Learned estimates of DFT results for possibly hypothetical materials.

* Ca3Ni2Pd2(10-12) surface [P-3c1]: ML-r2SCAN WF 2.91 eV
* ZrSe3(001) [P21/m] deposited on Cu3VS4(110) [P-43m]: ML-r2SCAN+rVV10 (remark: this method failed a lab check) interfacial work of separation 0.48 J m⁻²
* Hf11InC9 [P-3m1]: ML-r2SCAN room-temperature resistivity 24.2 uOhm cm
* MgGa5O8 [F-43m]: ML-r2SCAN K0 183 GPa